Approximate values from a learned model for known or invented materials (not calculations):

Calculations on antisite sulfur on the thorium sublattice (STh) in CeTh$_3$S$_8$ [I4/mmm] (at the allowed chemical potentials that minimize its formation energy) with ML-r²SCAN+rVV10 with HSE06 band edges (remark: further charges may be stable) yield a formation energy with Fermi level in mid gap of 2.6 eV. With ML-r²SCAN+rVV10, we obtain for an Ag(100) contact to 1L-WSe$_2$ a unrelaxed work of separation of 0.7 J/m². With ML-r2SCAN, we obtain for the (312) surface of Sc5Rh4Pt [P4/mmm] a work function of 3.5 eV. With ML-r2SCAN, we obtain for Mg$_3$Ga$_5$ [Cmcm] a plasma frequency of 5.0 eV. With ML-r²SCAN+U, we obtain for CH$_3$CeO$_7$S [P4$_3$] a shear modulus of 24 GPa. Calculations on the (118) surface of Fe4Co [I4/mmm] with ML-r2SCAN yield a work function of 4.1 eV. Calculations on the Cs$_2$Se$_3$(110)/HfS$_2$(0001) interface with ML-r²SCAN+rVV10 (remark: this method failed a lab check) yield a work of separation of 0.2 J/m². With ML-HSE06+SOC, we obtain for In0.125Al0.875As0.5P0.5/In0.5625Al0.4375P on GaAs(001) (remark: this method failed a lab check) a hole barrier from the first layer into the second of 0.0 eV. With ML-HSE06, we obtain for BaCaPb$_2$O$_6$ [Pmc2$_1$] an estimated band gap of 1.4 eV. Calculations on Nb(110) on WO3(010) (monoclinic tungsten trioxide structure) with ML-r²SCAN+rVV10 (remark: this method failed a lab check) yield a work of separation of 2.6 J/m². Calculations on a-La$_{57}$Si$_{25}$Ga$_{18}$ with ML-r2SCAN (remark: a learned potential made the glass) yield a static dielectric constant of 21. Calculations on non-crystalline Si$_{0.9}$Sr$_{0.1}$O$_{1.405}$N$_{0.33}$ with ML-r2SCAN (remark: a learned potential made the glass) yield a formation energy of -2.5 eV/atom. Calculations on the Zr$_4$CrHfInSb(100) surface [Pmm2] with ML-r2SCAN yield a surface energy of 1.6 J/m². With ML-r2SCAN, we obtain for Ta$_5$Cr$_4$Fe [P4/mmm] a plasma frequency of 4.8 eV. Calculations on the (20-1) surface of Ag4Gd3Sb(SeO4)8 [C2/m] with ML-r2SCAN yield an ionization potential of 6.2 eV. With an ML model of a dielectric-dependent hybrid+SOC, we obtain for PbSn$_{0.5}$Ti$_{0.5}$O$_3$/NaSbO$_3$ grown on LaGaO$_3$(001) (remark: this method failed a lab check) an electron barrier from the first layer into the second of -1.4 eV.